CuTiTaO5 (P21/c) by ML-HSE06 hybrid DFT → high-frequency relative permittivity 4.70
C6H5ClN2O2 (P-1) by ML-HSE06 hybrid DFT → high-frequency relative permittivity 3.01
K2Ti2Hg3Ge2Te8S4 (No. 41) by ML-r2SCAN meta-GGA → optical dielectric constant calculated with r2SCAN 7.97
HfTiTlF7 (No. 10) by ML-r2SCAN+U and HSE06 → high-frequency relative permittivity 2.46